Estimated by a model fitted to DFT

bixbyite In2O3, Ru in interstitial configuration carrying total charge +3 by surrogate r2SCAN -> migration barrier 1.74 eV
SiC [P63mc], Lu_C with a neighbouring V_C carrying total charge +1, 4H by estimated r2SCAN -> migration barrier 4.81 eV